{"compound": "Ga3Cu2Na", "space_group": "Cmcm, no. 63", "system": "(010) face", "method": "ML-RPBE", "H adsorption energy (RPBE) [eV]": 0.04}
{"compound": "Al2ZnFe4", "space_group": "R-3m, no. 166", "system": "(11-20) face", "method": "ML-DFT (r2SCAN)", "r2SCAN-calculated adsorption energy E_ads for NH2 [eV]": -0.74}
{"compound": "Cu2Bi2O2SeS", "space_group": "R-3, no. 148", "system": "(11-20) face", "method": "ML-RPBE", "O adsorption energy (RPBE) [eV]": 1.76}
{"compound": "Be5Ru6Mo", "space_group": "Cmmm, no. 65", "system": "(201) face", "method": "ML-RPBE", "S adsorption energy (RPBE) [eV]": -2.24}